Machine-learning estimates, not calculations

crystal	symmetry	case	method	remark	result
4H-silicon carbide	-	Mg$_{\mathrm{Si}}$–Sn$_{\mathrm{C}}$ pair	ML-predicted DFT-HSE06	shallow levels aren't counted	transition level above valence band (0/-1) 1.78 eV
hexagonal gallium(III) nitride	-	Ca$_{\mathrm{Ga}}$–Cu$_{\mathrm{i}}$ pair	ML-estimated DFT-HSE06	-	binding energy (positive if they attract) (Ca_Ga(-1) + Cu_i(+2) → Ca_Ga–Cu_i(+1)) 1.43 eV
diamond (carbon)	-	Li$_{\mathrm{i}}$–Li$_{\mathrm{i}}$ pair	estimated DFT-HSE06	shallow levels aren't counted	transition level above valence band (+1/0) 2.82 eV
h-BN	P63/mmc	Si on N's site next to interstitial Co	ML-DFT-HSE06	-	binding energy (positive if they attract) (Fermi level at the conduction band's bottom) 0.72 eV
α-quartz SiO2	P3221	Br on O's site next to P on Si's site	ML-estimated DFT-HSE06	-	binding energy (positive if they attract) (Br_O(+1) + P_Si(+1) → Br_O–P_Si(+2)) -1.15 eV
beryllia	P6$_{3}$mc, no. 186	Cu$_{\mathrm{i}}$ migration, wurtzite, 2+ charge state	ML-predicted DFT-r2SCAN	-	migration barrier 1.1 eV
α-Al2O3	R-3c	Li on Al's site next to interstitial O	ML-predicted DFT-HSE06	-	binding energy (positive if they attract) (Li_Al(-2) + O_i(0) → Li_Al–O_i(-2)) 0.63 eV
magnesia	Fm-3m, no. 225	N$_{\mathrm{i}}$ migration, rock-salt, neutral charge state	ML-predicted DFT-r2SCAN	-	migration barrier 1.54 eV
zinc-blende SiGe	F-43m	Zn on Si's site next to interstitial Li, an ordered alloy	ML-estimated DFT-HSE06	-	binding energy (positive if they attract) (Fermi level at the conduction band's bottom) 0.89 eV
wurtzite aluminum nitride	-	Lu$_{\mathrm{Al}}$–Ti$_{\mathrm{Al}}$ pair	ML-DFT-HSE06	shallow levels aren't counted	transition level above valence band (0/-1) 4.81 eV
diamond cubic Si	Fd-3m	Bi on Si's site next to Mg on Si's site	surrogate DFT-HSE06	shallow levels aren't counted	transition level below conduction band (+1/0) 0.92 eV
HZO	Pc, no. 7	In$_{\mathrm{Hf}}$–Y$_{\mathrm{Hf}}$ pair, ordered alloy phase	estimated DFT-HSE06	-	binding energy (positive if they attract) (Fermi level at the host's own trapped hole's level) 0.71 eV
sphalerite zinc(II) selenide	-	Cl$_{\mathrm{Se}}$–Si$_{\mathrm{Se}}$ pair	estimated DFT-HSE06	shallow levels aren't counted	transition level above valence band (0/-1) 1.13 eV
calcium fluoride	Fm-3m, no. 225	diffusion of calcium-site tantalum via calcium vacancies, fluorite-type, 1+ charge state	ML-estimated DFT-HSE06	-	migration barrier 2.67 eV
cubic boron arsenide	-	Ga$_{\mathrm{B}}$–Ni$_{\mathrm{B}}$ pair	ML-predicted DFT-HSE06	shallow levels aren't counted	transition level below conduction band (+1/0) 1.6 eV
NiSi	Pnma	Ag migration by the vacancy mechanism, orthorhombic, on Si's site, paired with a vacancy of Si	surrogate DFT-r2SCAN	-	migration barrier 1.78 eV
monoclinic gallium(III) oxide	-	Se$_{\mathrm{O}}$–Co$_{\mathrm{i}}$ pair	ML-predicted DFT-HSE06	-	binding energy (positive if they attract) (Fermi level at the conduction band's bottom) 0 eV
alpha-quartz germania	-	N$_{\mathrm{O}}$–Sr$_{\mathrm{Ge}}$ pair	surrogate DFT-HSE06	-	binding energy (positive if they attract) (N_O(-1) + Sr_Ge(-2) → N_O–Sr_Ge(-3)) -1.69 eV
IGZO	P2/m, no. 10	Al$_{\mathrm{Ga}}$–La$_{\mathrm{In}}$ pair, ordered alloy phase	ML-predicted DFT-HSE06	shallow levels aren't counted	transition level above valence band (+1/0) 0.16 eV
2H-tungsten disulphide	-	Re$_{\mathrm{W}}$–Zn$_{\mathrm{W}}$ pair	ML-DFT-HSE06	-	binding energy (positive if they attract) (between neutral defects) 1.5 eV
2H-tungsten diselenide	-	Ge$_{\mathrm{W}}$–Ti$_{\mathrm{W}}$ pair	ML-estimated DFT-HSE06	-	binding energy (positive if they attract) (Ge_W(0) + Ti_W(0) → Ge_W–Ti_W(0)) 0.01 eV
HfO2	Pca21	N on O's site next to interstitial Ni	ML-predicted DFT-HSE06	-	binding energy (positive if they attract) (Fermi level at the conduction band's bottom) 0.07 eV
A-type lanthana	-	defect pair of a lithium interstitial and a vanadium interstitial	ML-estimated DFT-HSE06	-	binding energy (positive if they attract) (Fermi level at the conduction band's bottom) 0.25 eV
GaInAs$_{2}$	P-4m2, no. 115	B$_{\mathrm{i}}$ migration, ordered zinc-blende, 1- charge state	ML-predicted DFT-HSE06	-	migration barrier 1.03 eV